Output of a DFT surrogate for known or invented materials:

rhombohedral NaTlSe2 (R-3m) by ML-DFT-r2SCAN => longitudinal wave speed cL 3.24 km s⁻¹
monoclinic KFeBTa3O11 (P21/c) by ML-r2SCAN+U => longitudinal wave speed cL 5.71 km s⁻¹
orthorhombic YAuAl4Ga2 (Pba2) by ML-DFT-r2SCAN => longitudinal wave speed cL 5.01 km s⁻¹
orthorhombic Sm4Ga3Si (Pmm2) by ML-DFT-r2SCAN => longitudinal wave speed cL 4.38 km s⁻¹
orthorhombic Rb2NaEr3Zn3Se6S3 (Cmcm) by ML-r2SCAN+rVV10 => longitudinal wave speed cL 3.67 km s⁻¹
tetragonal MgPd2Ti (P4/mmm) by ML-DFT-r2SCAN => longitudinal wave speed cL 4.87 km s⁻¹
triclinic C10H6CuN6F8 (P-1) by ML-r2SCAN+rVV10 => longitudinal wave speed cL 3.59 km s⁻¹
trigonal Ru2Al2In (P-3m1) by ML-DFT-r2SCAN => longitudinal wave speed cL 5.61 km s⁻¹